{"compound": "Y5Ga3", "space_group": "P4/ncc", "method": "ML-DFT (r2SCAN)", "ρλ along the worst axis [×10⁻¹⁶ Ω m²]": 56}
{"compound": "Ba5Y5Ga3Cu10Rh2", "space_group": "Pmmm", "method": "ML-DFT (r2SCAN)", "ρλ along the worst axis [×10⁻¹⁶ Ω m²]": 48}
{"compound": "TiV3Se8", "space_group": "P31m", "method": "ML-r2SCAN+rVV10", "ρλ along the worst axis [×10⁻¹⁶ Ω m²]": 362}
{"compound": "CuGe8Se8", "space_group": "R3m", "method": "ML-r2SCAN+rVV10", "ρλ along the worst axis [×10⁻¹⁶ Ω m²]": 111}
{"compound": "BaCa5Pt3", "space_group": "P2/m", "method": "ML-DFT (r2SCAN)", "ρλ along the worst axis [×10⁻¹⁶ Ω m²]": 63}
{"compound": "Cu2Pd3In4", "space_group": "R-3", "method": "ML-DFT (r2SCAN)", "ρλ along the worst axis [×10⁻¹⁶ Ω m²]": 14}
{"compound": "VW5Al4", "space_group": "P1", "method": "ML-DFT (r2SCAN)", "ρλ along the worst axis [×10⁻¹⁶ Ω m²]": 39}
{"compound": "ScSe4", "space_group": "P4/mcc", "method": "ML-r2SCAN+rVV10", "ρλ along the worst axis [×10⁻¹⁶ Ω m²]": 109}
{"compound": "Ni3Si2", "space_group": "Pnma", "method": "ML-DFT (r2SCAN)", "ρλ along the worst axis [×10⁻¹⁶ Ω m²]": 24}
{"compound": "CaAu7Ge2", "space_group": "I4/mmm", "method": "ML-DFT (r2SCAN)", "ρλ along the worst axis [×10⁻¹⁶ Ω m²]": 15}
{"compound": "Y2Mg3Sc3Co12B17", "space_group": "R3m", "method": "ML-DFT (r2SCAN)", "ρλ along the worst axis [×10⁻¹⁶ Ω m²]": 79}
{"compound": "Ni5Pt2P", "space_group": "I4/mmm", "method": "ML-DFT (r2SCAN)", "ρλ along the worst axis [×10⁻¹⁶ Ω m²]": 14}
{"compound": "CaNiGe2Si", "space_group": "I4mm", "method": "ML-DFT (r2SCAN)", "ρλ along the worst axis [×10⁻¹⁶ Ω m²]": 17}
{"compound": "Sc2LiPd9", "space_group": "Cm", "method": "ML-DFT (r2SCAN)", "ρλ along the worst axis [×10⁻¹⁶ Ω m²]": 19}
{"compound": "Sr6Zn4Si3Ge3S2", "space_group": "P-6m2", "method": "ML-DFT (r2SCAN)", "ρλ along the worst axis [×10⁻¹⁶ Ω m²]": 322}
{"compound": "Ba5LaIn3TeO6", "space_group": "Pc", "method": "ML-r2SCAN+rVV10", "ρλ along the worst axis [×10⁻¹⁶ Ω m²]": 593}